Machine-learning estimates, not calculations

At the ML-HSE06 level, a nearest-neighbor pair of a H_i interstitial and a Cr atom at an interstitial site in diamond cubic Si in Fd-3m (remark: shallow levels aren't counted) shows a transition level for +1/0 relative to the VBM of 0.24 eV.
At the estimated HSE06 level, a Mn interstitial beside a F atom occupying an O site in hexagonal La2O3 (remark: shallow levels aren't counted) shows a +1/0 level, VBM-referenced of 4.1 eV.
At the ML-predicted HSE06 level, a nearest-neighbor pair of substitutional phosphorus on the carbon sublattice and chlorine in place of one silicon atom in 3C-SiC (remark: shallow levels aren't counted) shows a transition level above valence band (+2/+1) of 1.45 eV.
At the ML-predicted HSE06 level, P on O's site next to Zr on Si's site in low quartz (SiO2) (remark: shallow levels aren't counted) shows a transition level above valence band (+3/+2) of 1.16 eV.
According to ML-HSE06, the nearest-neighbour pair of a single Ge atom replacing In and an extra Mn atom between lattice sites in bixbyite In2O3 in Ia-3 (remark: shallow levels aren't counted) has an energy of the +3/+2 transition above the valence band top of 1.62 eV.
According to surrogate HSE06, a complex of Nb on the Si site and O on the N site in sinoite (Si2N2O) (remark: shallow levels aren't counted) has a +2/+1 level relative to the VBM of 1.99 eV.
According to estimated HSE06, C on Ti's site next to interstitial H in anatase TiO2 (remark: shallow levels aren't counted) has a +1/-1 level, VBM-referenced of 3.52 eV.
According to ML-predicted HSE06, Re at a site normally held by Al paired with interstitial Be at nearest-neighbour distance in wurtzite AlN in P63mc (remark: shallow levels aren't counted) has a position of the +4/+3 level above the VBM of 1.18 eV.
At the ML-HSE06 level, an extra, interstitial potassium atom beside a copper atom at an interstitial site in θ-Al2O3 in C2/m (remark: shallow levels aren't counted) shows a transition level above valence band (+3/+2) of 1.63 eV.
According to ML-estimated HSE06, the Cu_Zr-N_O pair in monoclinic ZrO2 (remark: shallow levels aren't counted) has a transition level above valence band (-3/-4) of 3.49 eV.
According to estimated HSE06, the Ga_i-Li_i pair in wurtzite GaN (remark: shallow levels aren't counted) has a E(+4/+2) − E_VBM of 1.54 eV.
At the surrogate HSE06 level, Mn on Ge's site next to W on Ge's site in alpha-quartz GeO2 (remark: shallow levels aren't counted) shows a transition level above valence band (0/-1) of 4.22 eV.